{"compound": "single-layer ZrS₃ supported on Cu(100)", "method": "ML-r²SCAN+rVV10", "ideal work of separation (unrelaxed) [J m⁻²]": 2.07}
{"compound": "monolayer SnS on Ta(110)", "method": "ML-r²SCAN+rVV10", "ideal work of separation (unrelaxed) [J m⁻²]": 4.64}
{"compound": "single-layer Bi₂Se₃ supported on Ag(111)", "method": "ML-r²SCAN+rVV10", "ideal work of separation (unrelaxed) [J m⁻²]": 0.78}
{"compound": "single-layer SnS₂ supported on ZrSiS", "method": "ML-r²SCAN+rVV10", "ideal work of separation (unrelaxed) [J m⁻²]": 0.24}
{"compound": "single-layer MoSe₂ supported on TiS₂", "method": "ML-r²SCAN+rVV10", "ideal work of separation (unrelaxed) [J m⁻²]": 0.31}
{"compound": "single-layer HfS₂ supported on Ta₂Se", "method": "ML-r²SCAN+rVV10", "ideal work of separation (unrelaxed) [J m⁻²]": 0.38}
{"compound": "monolayer ZrS2 on NbSe2", "method": "ML-r²SCAN+rVV10", "ideal work of separation (unrelaxed) [J m⁻²]": 0.25}
{"compound": "single-layer MoSSe (Se side down) supported on VTe₂", "method": "ML-r²SCAN+rVV10", "ideal work of separation (unrelaxed) [J m⁻²]": 0.30}
{"compound": "single-layer Sb₂Te₃ supported on W(110)", "method": "ML-r²SCAN+rVV10", "ideal work of separation (unrelaxed) [J m⁻²]": 3.14}
{"compound": "single-layer PtSe₂ supported on Zn(0001)", "method": "ML-r²SCAN+rVV10", "ideal work of separation (unrelaxed) [J m⁻²]": 0.57}
{"compound": "single-layer ZrS₂ supported on Ti₃C₂Cl₂", "method": "ML-r²SCAN+rVV10", "ideal work of separation (unrelaxed) [J m⁻²]": 0.25}
{"compound": "monolayer α-In2Se3 (tetrahedral In down) on ZrTe2", "method": "ML-r²SCAN+rVV10", "ideal work of separation (unrelaxed) [J m⁻²]": 0.26}
{"compound": "single-layer MoSi₂N₄ supported on Tl(101̄0)", "method": "ML-r²SCAN+rVV10", "ideal work of separation (unrelaxed) [J m⁻²]": 0.30}
{"compound": "single-layer BiOBr supported on HfN(100)", "method": "ML-r²SCAN+rVV10", "ideal work of separation (unrelaxed) [J m⁻²]": 0.97}
{"compound": "monolayer SnS on Pt3Sn(111)", "method": "ML-r²SCAN+rVV10", "ideal work of separation (unrelaxed) [J m⁻²]": 1.67}
{"compound": "single-layer MoSSe (Se side down) supported on ZrSiSe", "method": "ML-r²SCAN+rVV10", "ideal work of separation (unrelaxed) [J m⁻²]": 0.30}